Estimates from a network trained on simulations for materials that may not exist (not first-principles results)

formula & functional & dipole potential step across the interface [eV] \\
\hline
cubic RbI (100) on top of rhombohedral Bi2Te3 (0001) & ML-r2SCAN+rVV10 & -0.22 \\
antiperovskite K3OI (110) on top of cubic La2Hf2O7 (110) & ML-r2SCAN+rVV10 & -1.71 \\
monoclinic GeS2 (001) on top of cuprite Cu2O (110) & ML-r2SCAN+rVV10 & -0.06 \\
cubic KCl (100) on top of orthorhombic MoO3 (100) & ML-r2SCAN+rVV10 & -0.53 \\
P63/mcm Mn5Ge3(0001) on F-43m BeTe(110) & ML-r2SCAN+rVV10 & -0.71 \\
rhombohedral GeTe (11-20) on top of monoclinic BiS2 (10-1) & ML-r2SCAN+rVV10 & 0.00 \\
orthorhombic PdF4 (100) on top of rhombohedral KPrO2 (10-14) & ML-r2SCAN+rVV10 & 4.36 \\
Pm-3m RuAl(111) on F-43m CdS(110) & ML-r2SCAN+rVV10 & -0.08 \\
P4/nmm LaSF(001) on P-4m2 CdZnTe2(100) [zincblende (110)] & ML-r2SCAN+rVV10 & -0.22 \\
orthorhombic Nb5B6 (010) on top of cubic Ag2O (100) & ML-r2SCAN+rVV10 & -0.37 \\
cubic BaZrO3 (110) on top of orthorhombic Ba3P4 (010) & ML-r2SCAN+rVV10 & 0.29 \\
cubic SiGe (110) on top of hexagonal YCuO2 (11-22) & ML-r2SCAN+rVV10 & 1.70 \\